Properties predicted by machine learning for real and hypothetical materials.

Task: estimate the ML-r²SCAN+rVV10 with HSE06 band edges result for Ni3N(10-11) deposited on AlAs(110) (remark: this method failed a lab check).
Answer: electron barrier 0.95 eV

Task: estimate the ML-r²SCAN+rVV10 with HSE06 band edges result for CoGa(110) deposited on CaIn2P2(0001), lattice match 2 (remark: this method failed a lab check).
Answer: electron barrier 1.13 eV

Q: What does ML-r²SCAN+rVV10 with HSE06 band edges give for MoP(10-11) deposited on ZnTe(110) (remark: this method failed a lab check)?
A: The electron barrier is 1.04 eV.

Task: estimate the ML-r²SCAN+rVV10 with HSE06 band edges result for ZrW2(110) deposited on CuPN2(100) (remark: this method failed a lab check).
Answer: electron barrier 1.92 eV

Task: estimate the ML-r²SCAN+rVV10 with HSE06 band edges result for Ta2Ni(101) deposited on K3AuO(110) (remark: this method failed a lab check).
Answer: electron barrier -0.04 eV

Task: estimate the ML-r²SCAN+rVV10 with HSE06 band edges result for P63/mmc Mg(0001) on 4H SiC(10-10) (remark: this method failed a lab check).
Answer: electron barrier 1.76 eV

Q: What does ML-r²SCAN+rVV10 with HSE06 band edges give for Al(100) deposited on Al2AsP(100) [P-4m2] [zincblende (110)] (remark: this method failed a lab check)?
A: The electron barrier is 0.61 eV.

Q: What does ML-r²SCAN+rVV10 with HSE06 band edges give for P4/mbm YB4(100) on P-3m1 Ge2As2O5(0001) (remark: this method failed a lab check)?
A: The electron barrier is 1.27 eV.

Q: What does ML-r²SCAN+rVV10 with HSE06 band edges give for TaB2(10-11) deposited on KSmS2(10-14) (remark: this method failed a lab check; 4f levels left out)?
A: The electron barrier is 0.81 eV.

Task: estimate the ML-r²SCAN+rVV10 with HSE06 band edges result for Pt(110) deposited on LiTa3O8(010) (remark: this method failed a lab check).
Answer: electron barrier 1.45 eV

Task: estimate the ML-r²SCAN+rVV10 with HSE06 band edges result for YB6(110) deposited on Zn2SnO4(100) [spinel (110)] (remark: this method failed a lab check).
Answer: electron barrier -0.01 eV

Task: estimate the ML-r²SCAN+rVV10 with HSE06 band edges result for Au(100) deposited on CaO(100) (remark: this method failed a lab check).
Answer: electron barrier 3.36 eV

Q: What does ML-r²SCAN+rVV10 with HSE06 band edges give for ZrSi(111) deposited on Ta2O5(110) (remark: this method failed a lab check)?
A: The electron barrier is 0.90 eV.

Task: estimate the ML-r²SCAN+rVV10 with HSE06 band edges result for δ-NbN(100) deposited on Lu2Si2O7(010) (remark: this method failed a lab check).
Answer: electron barrier 2.16 eV

Q: What does ML-r²SCAN+rVV10 with HSE06 band edges give for Pt3Si(110) deposited on HgCdO2(11-1) (remark: this method failed a lab check)?
A: The electron barrier is 0.22 eV.

Q: What does ML-r²SCAN+rVV10 with HSE06 band edges give for WC(10-10) deposited on Ta3N5(001) (remark: this method failed a lab check)?
A: The electron barrier is 0.77 eV.

Task: estimate the ML-r²SCAN+rVV10 with HSE06 band edges result for Nb5N6(10-10) deposited on NdS2(100) (remark: this method failed a lab check; 4f levels left out).
Answer: electron barrier -0.37 eV

Q: What does ML-r²SCAN+rVV10 with HSE06 band edges give for Mo5Si3(110) deposited on V2MoO8(010) (remark: this method failed a lab check)?
A: The electron barrier is -0.18 eV.

Task: estimate the ML-r²SCAN+rVV10 with HSE06 band edges result for MnPt(101) deposited on Ag2GeO3(001) (remark: this method failed a lab check).
Answer: electron barrier 0.07 eV

Task: estimate the ML-r²SCAN+rVV10 with HSE06 band edges result for SrPd5(10-10) deposited on Ba2ZnBi2(010) (remark: this method failed a lab check).
Answer: electron barrier 0.32 eV

Q: What does ML-r²SCAN+rVV10 with HSE06 band edges give for Ti2O(0001) deposited on LuVO4(110) (remark: this method failed a lab check)?
A: The electron barrier is 0.46 eV.

Task: estimate the ML-r²SCAN+rVV10 with HSE06 band edges result for TaO2(110) deposited on CoSb3(110) (remark: this method failed a lab check).
Answer: electron barrier 0.67 eV

Q: What does ML-r²SCAN+rVV10 with HSE06 band edges give for tetragonal YSi2(101) deposited on Ag2SO4(011) (remark: this method failed a lab check)?
A: The electron barrier is 0.83 eV.

Q: What does ML-r²SCAN+rVV10 with HSE06 band edges give for NiSi2(110) deposited on HoNiSb(110) (remark: this method failed a lab check; 4f levels left out)?
A: The electron barrier is 0.07 eV.

Task: estimate the ML-r²SCAN+rVV10 with HSE06 band edges result for Fd-3m LaPt2(111) on I4/mmm La2O2Te(101), fit 2 (remark: this method failed a lab check).
Answer: electron barrier 0.81 eV

Task: estimate the ML-r²SCAN+rVV10 with HSE06 band edges result for CuAu3(100) deposited on Ba2SnO4(001) (remark: this method failed a lab check).
Answer: electron barrier 1.60 eV

Q: What does ML-r²SCAN+rVV10 with HSE06 band edges give for Ta4AlC3(0001) deposited on hexagonal CdSe(11-20) (remark: this method failed a lab check)?
A: The electron barrier is -0.41 eV.

Task: estimate the ML-r²SCAN+rVV10 with HSE06 band edges result for Ga(100) deposited on SiGe(110) (remark: this method failed a lab check).
Answer: electron barrier 0.83 eV

Task: estimate the ML-r²SCAN+rVV10 with HSE06 band edges result for HfTe2(0001) deposited on MgGeO3(110) (remark: this method failed a lab check).
Answer: electron barrier 1.34 eV

Task: estimate the ML-r²SCAN+rVV10 with HSE06 band edges result for I41md NbAs(001) on Ibam Ba2ZnAs2(010) (remark: this method failed a lab check).
Answer: electron barrier 0.15 eV

Q: What does ML-r²SCAN+rVV10 with HSE06 band edges give for hexagonal La(0001) deposited on BeS(110) (remark: this method failed a lab check)?
A: The electron barrier is 1.03 eV.

Q: What does ML-r²SCAN+rVV10 with HSE06 band edges give for Mo2N(101) deposited on AlSb(111)A, lattice match 3 (remark: this method failed a lab check)?
A: The electron barrier is 0.89 eV.